Output of a DFT surrogate for materials that may not exist (not simulated directly):

We ran ML-r2SCAN meta-GGA on Ca2AgZn7 (P-4m2) and found that its highest plasma frequency is 6.86 eV.

When BaNd5Mg9Ga4 (R3m) is calculated with ML-r2SCAN meta-GGA, the highest plasma frequency is 2.28 eV.